Machine-learning estimates, not calculations

At the surrogate r²SCAN+rVV10 level, cubic Rh(111)/hexagonal SrPd5(11-21) shows a work of separation (WoS) of 3.4 J/m2. At the surrogate r²SCAN+rVV10 level, Pmmn TaNi3(010) on P63/mmc MoTe2(0001) (remark: this method failed a lab check: work of separation) shows a work of separation (WoS) of 1.8 J/m2. At the surrogate r²SCAN+rVV10 level, orthorhombic NiB(111)/orthorhombic FeB(210) shows a work of separation (WoS) of 3.8 J/m2. According to surrogate r²SCAN+rVV10, R-3m PdCoO2(01-12) on Fm-3m Ni(110) has a work of separation (WoS) of 2.7 J/m2. At the surrogate r²SCAN+rVV10 level, orthorhombic CaAg(001)/orthorhombic ScGe(010) shows a work of separation (WoS) of 1.3 J/m2. According to surrogate r²SCAN+rVV10, tetragonal TaAs(101)/tetragonal Hf3Si2(111) has a work of separation (WoS) of 3.8 J/m2. According to surrogate r²SCAN+rVV10, P21/m ZrTe3(001) on Pnma FeB(210) has a work of separation (WoS) of 1 J/m2. At the surrogate r²SCAN+rVV10 level, AgMg(110) in contact with β-gallia-structured Al2O3(100) (remark: this method failed a lab check: a work of adhesion's change between two substrates) shows an interfacial cleavage energy of 0.5 J/m2. At the surrogate r²SCAN+rVV10 level, I4/mmm Pt2Si(112) on C2/c BiVO4(110) (remark: this method failed a lab check: work of separation) shows a work of separation (WoS) of 0.9 J/m2. At the surrogate r²SCAN+rVV10 level, Ce(001) in contact with MoN(10−11) (remark: this method has passed no lab check, and failed one on pairs that react) shows an interfacial cleavage energy of 3.6 J/m2. According to surrogate r²SCAN+rVV10, tetragonal Nb4O5(100)/cubic Ac(100) has a work of separation (WoS) of 3.1 J/m2. At the surrogate r²SCAN+rVV10 level, hexagonal NbAu2(11-20)/trigonal TiTe2(0001) shows a work of separation (WoS) of 1.3 J/m2. At the surrogate r²SCAN+rVV10 level, Hf(0001) in contact with VSi2(0001) (remark: this method has passed no lab check, and failed one on pairs that react) shows an interfacial cleavage energy of 4.4 J/m2. At the surrogate r²SCAN+rVV10 level, tetragonal NbP(101)/orthorhombic CaPtO3(001) (remark: this method failed a lab check: work of separation) shows a work of separation (WoS) of 1.7 J/m2. According to surrogate r²SCAN+rVV10, P4/mmm MnGa(001) on P63mc GaN(10-10) (remark: this method failed a lab check: work of separation) has a work of separation (WoS) of 2.5 J/m2. At the surrogate r²SCAN+rVV10 level, R-3m Sr3V2O8(01-12) on Pnma LaCrO3(100) shows a work of separation (WoS) of 1.6 J/m2.